# A fitted model's guesses for real and hypothetical materials (not first-principles results)

ML-RPBE predicts that Ni3C(10-14) surface (R-3, no. 148) has an adsorption energy of C by RPBE of 1.78 eV.
ML-RPBE predicts that CaNb2O6(0 1 2) surface (P21/c, no. 14) has an adsorption energy of H by RPBE of 0.75 eV.